Surrogate-model predictions

At the ML-estimated r2SCAN+rVV10 level, Pt(001) on top of β-NaFeO2-structured LiGaO₂(010) (remark: this method failed a lab check: a work of adhesion's change between two substrates) shows a work of separation of 1.69 J/m². According to ML-estimated r2SCAN+rVV10, InTe(110) (Fm3̄m)/Rb₂S(110) (Fm3̄m) (remark: this method failed a lab check: work of separation) has a work of separation of 0.62 J/m². According to ML-estimated r2SCAN+rVV10, ZrTe₃(101̄) (P2₁/m)/LaGaO₃(100) (Pnma) (remark: this method failed a lab check: work of separation) has a work of separation of 0.95 J/m². At the ML-estimated r2SCAN+rVV10 level, ScGe(111) (Cmcm)/Mo₂B(101) (I4/mcm) shows a work of separation of 3.45 J/m². At the ML-estimated r2SCAN+rVV10 level, P4/mmm NbIr(110) on Pm-3m RuAl(110) shows a work of separation of 5.37 J/m². At the ML-estimated r2SCAN+rVV10 level, Pm-3m Ni3Si(100) on Pnnm OsSb2(010) (remark: this method failed a lab check: work of separation) shows a work of separation of 2.88 J/m². According to ML-estimated r2SCAN+rVV10, Ta(110) on WC-ended W2C(110) (ζ-Fe2N structure) (remark: this method has passed no lab check, and failed one on pairs that react) has a work of separation of 5.16 J/m². According to ML-estimated r2SCAN+rVV10, Zn(0001) (P6₃/mmc)/LaCd(100) (Pm3̄m) has a work of separation of 2.14 J/m². According to ML-estimated r2SCAN+rVV10, NiS(022̄1) (R3m)/SiGe(110) (F4̄3m) (remark: this method failed a lab check: work of separation) has a work of separation of 1.86 J/m². According to ML-estimated r2SCAN+rVV10, V₃S(110) (I4̄2m)/TaTe₄(100) (P4/mcc) has a work of separation of 1.28 J/m². According to ML-estimated r2SCAN+rVV10, GdTaO₄(001) (P2/c)/NdScO₃(100) (Pnma) has a work of separation of 2.07 J/m². According to ML-estimated r2SCAN+rVV10, CoAl(110) on top of Si-terminated A15-structured Mo₃Si(110) (remark: this method has passed no lab check, and failed one on pairs that react) has a work of separation of 3.75 J/m². At the ML-estimated r2SCAN+rVV10 level, TiIr₃(110) (Pm3̄m)/InGaN₂(100) (Pmc2₁) [wurtzite (11-20)] (remark: this method failed a lab check: work of separation) shows a work of separation of 2.71 J/m². At the ML-estimated r2SCAN+rVV10 level, LiTl(110) (Pm3̄m)/MoSi₂(101) (I4/mmm) shows a work of separation of 1.71 J/m². At the ML-estimated r2SCAN+rVV10 level, FeCo(110) (Pm3̄m)/YGe(001) (Cmcm) shows a work of separation of 2.62 J/m². At the ML-estimated r2SCAN+rVV10 level, NdTe(100) (Fm3̄m)/MgCu₂(100) (Fd3̄m) shows a work of separation of 1.39 J/m².